Estimates, from a fitted model

# ML-estimated static dielectric constant; ML-estimated melting point [K]
Rb5Ni3F11 | 5.6 1200
LuAl2O4 | 11 2200
ZnCd2H6 | 13 430
SrVSnAs3O12 | 10 1300
Mg4B6O13 | 6.5 1700
Si3N3.8P0.2 | 8 2200
TmBr3 | 6.6 1200
Ba5Nb2V2O15 | 16 1700